Machine-learning estimates, not calculations

crystal & method & remark & interfacial work of separation [J/m^2] \\
\hline
zirconium disilicide (021) [Cmcm] on vanadium monoboride (010) [Cmcm] & surrogate r2SCAN+rVV10 & - & 4.3 \\
zirconium diboride (0001) [P6/mmm] on cesium dichloroiodide (10-11) [R-3m] & surrogate r2SCAN+rVV10 & this method failed a lab check: work of separation & 2.7 \\
Cmcm ScGe2(010) on P42/ncm AuBr(001) & surrogate r2SCAN+rVV10 & this method failed a lab check: work of separation & 1.5 \\
iridium monosilicide (101) [Pnma] on InGaAs2(001) [P-4m2] [zincblende (100)] & surrogate r2SCAN+rVV10 & this method failed a lab check: work of separation & 1.6 \\
titanium aluminum carbide 312 (0001) [P6_3/mmc] on aluminum tetraoxycarbide (110) [Cmc2_1] & surrogate r2SCAN+rVV10 & this method failed a lab check: work of separation & 1.8 \\
VNi3(001) [I4/mmm] on Ag3Sn(001) [Pmmn] & surrogate r2SCAN+rVV10 & - & 3 \\
I41/amd WB(112) on Fm-3m ScSe(100) & surrogate r2SCAN+rVV10 & - & 2.1 \\
Ir(001) on CoSi(001) (FeSi structure) & surrogate r2SCAN+rVV10 & this method has passed no lab check, and failed one on pairs that react & 4.7 \\
Im-3m Ta(110) on I-42m Cu2ZnGeS4(001) & surrogate r2SCAN+rVV10 & this method failed a lab check: work of separation & 3 \\
Sr2ZnN2(001) [I4/mmm] on barium tritelluride (001) [P-42_1m] & surrogate r2SCAN+rVV10 & - & 0.7 \\
barium peroxide (001) [I4/mmm] on potassium magnesium fluoride (110) [Pm-3m] & surrogate r2SCAN+rVV10 & - & 0.5 \\
molybdenum disilicide (001) [I4/mmm] on chromium dioxide (100) [P4_2/mnm] & surrogate r2SCAN+rVV10 & - & 2.8 \\